## As5O9 [P-1]
ML-r2SCAN+U results
F_vib(200 K): 58 meV atom⁻¹

## Rb3BiTe3 [P213]
ML-r2SCAN+rVV10 results
F_vib(200 K): -40 meV atom⁻¹

## YHf2F11 [Ibam]
ML-r2SCAN results
F_vib(200 K): 36 meV atom⁻¹

## Cu2MoO5 [C2/m]
ML-r2SCAN results
F_vib(200 K): 51 meV atom⁻¹

## SmCu3Fe4O12 [Im-3]
ML-r2SCAN+U results
F_vib(200 K): 59 meV atom⁻¹

## Mg2Mn3O8 [Aem2]
ML-r2SCAN+U results
F_vib(200 K): 74 meV atom⁻¹

## TaSb3O8 [Pc]
ML-r2SCAN results
F_vib(200 K): 54 meV atom⁻¹

## ZnRh2Se4 [Fd-3m]
ML-r2SCAN results
F_vib(200 K): 13 meV atom⁻¹